Estimated by a model fitted to DFT

formula	space group	system	method	remark	result
4H-SiC	P63mc	As at a C site paired with an extra, interstitial Fe atom	ML-estimated HSE06	shallow levels aren't counted	location of ε(+3/+2) above the valence band edge 0 eV
tetragonal SrTiO3	I4/mcm	nearest-neighbor pair of a hafnium atom occupying a strontium site and carbon on the strontium site	estimated HSE06	shallow levels aren't counted	ε(0/-1) above the valence band maximum 3.24 eV
polar orthorhombic HfO2	-	complex of a Na atom occupying a Hf site and a Li_i interstitial	estimated HSE06	shallow levels aren't counted	thermodynamic charge transition level (-2/-4) from the valence band 6.05 eV
θ-Al2O3	-	1NN complex of Mg occupying one Al site with one Mg atom in place of a host Al atom	ML-predicted HSE06	shallow levels aren't counted	thermodynamic -1/-2 level above the valence band 1.34 eV
diamond	-	single Bi atom replacing C with N occupying one C site as its nearest neighbour	ML-predicted HSE06	shallow levels aren't counted	(+1/0) level measured from the valence band maximum 2.08 eV
diamond cubic Si	-	1NN complex of Sb at a site normally held by Si with the Cu interstitial	surrogate HSE06	shallow levels aren't counted	energy of the +2/+1 transition above the valence band top 0.63 eV
β-Si3N4	-	Br on N's site next to Ti on Si's site	ML-HSE06	shallow levels aren't counted	transition level above valence band (0/-1) 4.27 eV
cuprite Cu2O	-	N on O's site next to Ni on Cu's site	surrogate HSE06	shallow levels aren't counted	E(0/-1) − E_VBM 1.35 eV
wurtzite GaN	-	first-neighbour pair formed by the Zn_Ga substitutional defect and substitutional Si on the N site	ML-HSE06	shallow levels aren't counted	0/-1 charge-state transition energy above the VBM 1.65 eV
wurtzite AlN	-	Ag_Al-Mn_i pair	estimated HSE06	shallow levels aren't counted	thermodynamic charge transition level (+3/+2) from the valence band 0.54 eV
α-quartz SiO2	P3221	complex of a Be atom at an interstitial site and interstitial Na	estimated HSE06	shallow levels aren't counted	ε(+3/+1) referenced to the valence band edge 3.75 eV
β-Ga2O3	C2/m	I atom occupying an O site paired with Zn at a Ga site	surrogate HSE06	shallow levels aren't counted	+1/0 charge-state transition energy above the VBM 1.18 eV
diamond-cubic Ge	-	extra, interstitial Cr atom beside substitutional Sb on the Ge sublattice	ML-estimated HSE06	shallow levels aren't counted	ε(+2/+1) − E_V 0.38 eV
zinc-blende InP	-	complex of Al in place of one In atom and K replacing an In atom	estimated HSE06	shallow levels aren't counted	-1/-2 level, VBM-referenced 0.65 eV
fluorite CeO2	-	Al on Ce's site next to Cl on O's site	ML-HSE06	shallow levels aren't counted	+2/0 level, VBM-referenced 0.96 eV
hexagonal La2O3	P-3m1	one Sn atom in place of a host La atom directly beside N substituting for O	ML-HSE06	shallow levels aren't counted	ε(0/-2) referenced to the valence band edge 3.87 eV